Estimated by a model fitted to DFT

Fe (100) on a hexagonal C (0001) substrate / estimated r2SCAN+rVV10 / work of separation W_sep 0.97 J m-2
P63/m Ti3Se4(10-10) on P-62m Pd2Si(10-10) / estimated r2SCAN+rVV10 / work of separation W_sep 1.78 J m-2
TiTe2 (0001) on a Zn (0001) substrate / estimated r2SCAN+rVV10 / work of separation W_sep 0.59 J m-2
Fm-3m Pt(110) on P63/mmc V2AlC(0001) / estimated r2SCAN+rVV10 / work of separation W_sep 5.64 J m-2
P6/mmm LaGa2(10-12) on F-43m NbRuSb(100) / estimated r2SCAN+rVV10 (remark: this method failed a lab check: work of separation) / work of separation W_sep 2.42 J m-2
Li (100) on a TiO (201) substrate / estimated r2SCAN+rVV10 / work of separation W_sep 1.64 J m-2
Ni3Si (111) on an As2Se3 (010) substrate / estimated r2SCAN+rVV10 (remark: this method failed a lab check: work of separation) / work of separation W_sep 1.26 J m-2
BaHI (001) on a SrZnO2 (101) substrate / estimated r2SCAN+rVV10 / work of separation W_sep 0.28 J m-2
MgB7 (010) on a BaSnO3 (110) substrate / estimated r2SCAN+rVV10 / work of separation W_sep 3.32 J m-2
SrPd2 (100) on a ScF3 (110) substrate / estimated r2SCAN+rVV10 (remark: this method failed a lab check: work of separation) / work of separation W_sep 0.67 J m-2
LaB6 (111) on a BaPbO3 (110) substrate / estimated r2SCAN+rVV10 (remark: this method failed a lab check: work of separation) / work of separation W_sep 3.11 J m-2
TaS2 (0001) on a Bi (0001) substrate / estimated r2SCAN+rVV10 / work of separation W_sep 0.54 J m-2